Estimated by a model fitted to DFT

{"formula": "4H-SiC", "case": "B-Li pair (B(Si)–Li(Si))", "xc": "ML-HSE06 hybrid DFT", "remark": "shallow levels aren't counted", "transition level above valence band (+1/0) [eV]": 0.05}
{"formula": "polar orthorhombic HfO2", "sg": "Pca2_1", "case": "diffusion of the Y(Hf)-V(Hf) complex, 5- charge state", "xc": "ML-predicted r2SCAN meta-GGA", "migration barrier [eV]": 2.87}